Estimated by a model fitted to DFT

| compound | space group | case | functional | remark | result |
|---|---|---|---|---|---|
| monoclinic HfO2 | P21/c | Mn at a Hf site beside Mn substituting for Hf | estimated HSE06 | - | reaction energy gain for Mn_Hf(-1) + Mn_Hf(0) → Mn_Hf–Mn_Hf(-1) 0.48 eV |
| cubic gallium phosphide | - | chlorine in an interstitial position paired with vanadium in an interstitial position | surrogate HSE06 | - | binding energy Eb (Cl(i) (q = +1) + vanadium(i) (q = +1) -> (Cl(i)-vanadium(i)) (q = +2), > 0 is attractive) 0.5 eV |
| Hf0.5Zr0.5O2 in hafnia's polar orthorhombic form, with Hf and Zr in alternate (001) planes | - | Mg occupying one Zr site as a nearest neighbour of one Ge atom in place of a host Hf atom | ML-predicted HSE06 | shallow levels aren't counted | ε(0/-2) − E_V 1.34 eV |
| TiO2 | - | H interstitial, q = -1, rutile | surrogate HSE06 | - | migration barrier 0.85 eV |
| crystalline InGaZnO4, with Ga and Zn ordered in rows | - | nearest-neighbour configuration of K substituting for Zn and La on the Zn sublattice | ML-HSE06 | shallow levels aren't counted | transition level above valence band (+2/+1) 0.35 eV |
| α-Al2O3 | - | Li on Al's site next to Sn on Al's site | estimated HSE06 | - | binding energy (positive if they attract) (between neutral defects) 5.56 eV |
| monoclinic ZrO2 | - | one Sc atom in place of a host Zr atom adjacent to Co at an interstitial site | surrogate HSE06 | - | binding energy, neutral complex from neutral partners 3.84 eV |
| zinc-blende GaAs | - | Li at a site normally held by Ga and one Cr atom in an interstitial position side by side | estimated HSE06 | - | charge-neutral pair binding energy 2.49 eV |
| wurtzite AlN | - | Sr at an Al site beside C in place of one N atom | ML-estimated HSE06 | shallow levels aren't counted | +4/+2 level below the conduction band minimum 4.65 eV |
| diamond cubic Si | Fd-3m | pair made of an interstitial vanadium atom and a substitutional Pt atom | ML-estimated HSE06 | - | binding energy for (Pt_Si-vanadium_i)^2+ from Pt_Si^0 + vanadium_i^2+ (positive means attraction) 0.85 eV |
| α-quartz SiO2 | - | phosphorus on the silicon site paired with substitutional antimony on the silicon sublattice | ML-predicted HSE06 | - | binding energy of the pair in charge state -2 0.7 eV |
| In0.5Ga0.5As, with In and Ga in alternate (001) planes (the real alloy is mostly random) | - | Sc on the In sublattice next to Mn occupying one Ga site | surrogate HSE06 | - | binding energy of the 0 complex 0.03 eV |